non-crystalline NbSiOx (Nb:Si = 56:44) by ML-r2SCAN+rVV10 (remark: a learned potential made the glass) -> formation energy -2.9 eV/atom
amorphous Si92Co8 oxide by ML-r2SCAN+rVV10 (remark: a learned potential made the glass) -> formation energy -2.9 eV/atom
non-crystalline Si-B-O-N (cation ratio Si:B = 61:39, N/(N+O) = 0.5) by ML-r2SCAN+rVV10 (remark: a learned potential made the glass) -> formation energy -1.8 eV/atom
non-crystalline Ge–As–Te (61 at.% Ge, 2 at.% As and 37 at.% Te) by ML-r2SCAN+rVV10 (remark: a learned potential made the glass) -> formation energy 0.1 eV/atom
amorphous Mo63Al37 oxide by ML-r2SCAN+rVV10 (remark: a learned potential made the glass) -> formation energy -2.6 eV/atom
non-crystalline HfTaOx (Hf:Ta = 52:48) by ML-r2SCAN+rVV10 (remark: a learned potential made the glass) -> formation energy -3.4 eV/atom
non-crystalline TaHfBaScOx (Ta:Hf:Ba:Sc = 67:19:10:4) by ML-r2SCAN+rVV10 (remark: a learned potential made the glass) -> formation energy -3.2 eV/atom
non-crystalline AlBSiSrOx (Al:B:Si:Sr = 54:23:18:5) by ML-r2SCAN+rVV10 (remark: a learned potential made the glass) -> formation energy -3.0 eV/atom
non-crystalline Ga–Si–Se–S (20 at.% Ga, 23 at.% Si, 33 at.% Se and 24 at.% S) by ML-r2SCAN+rVV10 (remark: a learned potential made the glass) -> formation energy -0.5 eV/atom
non-crystalline ZrSrMgAlOx (Zr:Sr:Mg:Al = 72:17:7:4) by ML-r2SCAN+rVV10 (remark: a learned potential made the glass) -> formation energy -3.6 eV/atom
non-crystalline Ge–Sb–Se (27 at.% Ge, 14 at.% Sb and 59 at.% Se) by ML-r2SCAN+rVV10 (remark: a learned potential made the glass) -> formation energy -0.2 eV/atom
non-crystalline InTaWOx (In:Ta:W = 67:18:15) by ML-r2SCAN+rVV10 (remark: a learned potential made the glass) -> formation energy -2.2 eV/atom